{"formula": "PtNb", "sg": "P63/m, no. 176", "case": "(52-70) surface", "xc": "ML-LDA", "surface energy γ [J/m²]": 2.6}
{"formula": "FeNi7O8", "sg": "I4/mmm, no. 139", "xc": "ML-HSE", "ε_inf": 5.2}
{"formula": "Mo2V2Li2O13", "sg": "Cm, no. 8", "xc": "ML-r2SCAN+U", "shear modulus G [GPa]": 24}
{"formula": "cubic SrTiO3(110) on hexagonal CrSb(10-10)", "xc": "ML-r2SCAN+rVV10", "remark": "this method failed a lab check", "work of separation [J/m²]": 0.9}